At the ML-r²SCAN level, Y$_4$AuMg (space group P4/mmm, tetragonal) shows a reflectivity at the dip wavelength of 47 %.
According to ML-r²SCAN, ZnMnSi$_2$O$_6$ (space group C2/c, monoclinic) has a universal anisotropy index A^U of 0.9.